the interface between BaV$_{3}$ and SiGe (110) was studied in ML-r2SCAN, where its interface energy E$_{int}$ equals -0.80 J/m2.

Within ML-r2SCAN+rVV10, RbSbP$_{6}$S$_{12}$ (space group P$\bar{1}$) (T/K = 300) is found to have an isotopically pure lattice thermal conductivity of 0.64 W/m-K.

Within ML-r2SCAN+rVV10, Mg$_{3}$Te$_{2}$Se (space group Imm2) is found to have an average electron effective mass of 0.222 mₑ.

the interface of β-Al$_{0.5}$In$_{0.25}$Ga$_{1.25}$O$_{3}$ with β-(Al$_{x}$Ga$_{1-x}$)$_{2}$O$_{3}$ (x = 0.25), ($\bar{2}$01) orientation, at the in-plane lattice constant of β-In$_{0.25}$Ga$_{1.75}$O$_{3}$ was studied in an ML model of a dielectric-dependent hybrid+SOC (remark: this method failed a lab check), where its hole barrier from β-Al$_{0.5}$In$_{0.25}$Ga$_{1.25}$O$_{3}$ into β-Al$_{0.5}$Ga$_{1.5}$O$_{3}$ equals 0.11 eV.

a BaF$_{2}$ (111)/CsF (100) stack was studied in ML-r2SCAN+rVV10 with HSE06 band edges, where its hole barrier from BaF$_{2}$ into CsF equals -1.02 eV.

Sn$_{4}$ScTe$_{5}$ (space group R$\bar{3}$m) was studied in ML-r2SCAN+rVV10, where its elastic shear modulus equals 24.9 GPa.

LiV$_{10}$In$_{3}$Se$_{18}$ (space group P1) was studied in ML-r2SCAN, where its average electron effective mass equals 5.8 mₑ.

amorphous Ti64La24Co12 oxide was studied in ML-r2SCAN (remark: a learned potential made the glass), where its static dielectric constant equals 26.7.

AlGaCoS$_{3}$O (space group P$\bar{1}$) was studied in ML-HSE06+D3, where its predicted bandgap equals 2.95 eV.

Within ML-r2SCAN, the interface between Ho and ZnTe (001) is found to have an interface energy E$_{int}$ of -1.95 J/m2.

The (001) surface of K2Ti2O5 (space group P21/c) was studied in ML-r2SCAN, where its ionization energy equals 5.13 eV.

Within ML-r2SCAN, the C_As + As_C antisite pair in Ga$_{8}$C$_{3}$As$_{4}$ (space group R$\bar{3}$m) (charge: 0) is found to have a formation energy of a close antisite pair of 1.74 eV.

Within ML-r2SCAN, Li$_{2}$Ca$_{3}$ScAl$_{7}$CO$_{14}$ (space group P$\bar{1}$) is found to have an ε(0) of 9.8.

Within ML-r2SCAN+rVV10, Ta$_{2}$SbO$_{7}$ (space group R$\bar{3}$) is found to have an elastic shear modulus of 66 GPa.

C$_{6}$H$_{9}$F$_{6}$BiO$_{9}$ (space group P$\bar{1}$) was studied in ML-HSE06, where its predicted bandgap equals 6.14 eV.

amorphous Si53N36Zr11 oxide was studied in ML-r2SCAN with HSE06's shift (remark: a learned potential made the glass; this method failed a lab check), where its predicted optical band gap (Tauc) equals 4.84 eV.

Within ML-PBEsol+SOC, Pd$_{5}$SnSi (space group P4/mmm) is found to have a resistivity ρ at 300 K of 12.5 micro-ohm cm.

the interface between Ni$_{3}$Sb and Ga$_{2}$AsP (110) was studied in ML-r2SCAN, where its interface energy E$_{int}$ equals 0.66 J/m2.

Within ML-HSE06, the (001) facet of Pt(NO$_{3}$)$_{2}$ (space group P2$_{1}$/c) (from the bulk band edges) is found to have an ionization energy of 8.10 eV.

Within ML-HSE06, Fe on Zn's site in Ag2ZnSiS4 (space group Pc) (remark: further charges may be stable) is found to have a (0/1+) thermodynamic transition level above the valence band edge of 0.41 eV.

Within ML-r2SCAN, the (010) surface of Zr10ScTa7Co7Pd12 (space group C2/m) is found to have a WF of 4.02 eV.

Within ML-r2SCANh, InSbO$_{3}$ (space group P4$_{1}$) is found to have an ε(0) of 11.9.

the Ru (0001)/SrN$_{2}$O$_{6}$ (110) interface was studied in ML-r2SCAN+rVV10 with HSE06 band edges (remark: this method failed a lab check), where its n-SBH equals 1.05 eV.

In0.625Al0.3125Ga0.0625As/InAs0.3125P0.6875 on InP(001) was studied in ML-HSE06+SOC (remark: this method failed a lab check), where its electron barrier from In$_{0.625}$Al$_{0.3125}$Ga$_{0.0625}$As into InAs$_{0.3125}$P$_{0.6875}$ equals -0.12 eV.

Ba$_{4}$Sc$_{6}$In$_{2}$Sn$_{15}$Bi$_{3}$ (space group I4$_{1}$/amd) was studied in ML-r2SCAN, where its plasma frequency equals 2.29 eV.

BaGa$_{2}$Se$_{4}$ (space group I422) was studied in ML-r2SCAN+rVV10, where its formation energy equals -1.25 eV/atom.

The (021) facet of Y$_{2}$Rh$_{3}$Ga$_{5}$ (space group Ibam) was studied in ML-r2SCAN, where its specific surface energy equals 1.44 J/m2.

TiNi$_{13}$Ge$_{3}$Te$_{6}$ (space group I4/mmm) was studied in ML-r2SCAN, where its resistivity ρ at 300 K equals 39.6 micro-ohm cm.

Within ML-DD-RSH-CAM, a N vacancy in YSc$_{7}$In$_{8}$N$_{16}$ (space group P422) (remark: further charges may be stable) is found to have a (0/1+) thermodynamic transition level above the valence band edge of 1.88 eV.

the Hg impurity in Cu at T = 750 K was studied in ML-r2SCAN, where its GB segregation free energy equals -0.52 eV.

Within ML-r2SCAN, Sc2InGe3 (space group Cmmm) is found to have a predicted bandgap of 0.00 eV.

Within ML-PBEsol, Ni$_{9}$Tl$_{6}$Si$_{10}$ (space group Imm2) is found to have a formation energy of -0.28 eV/atom.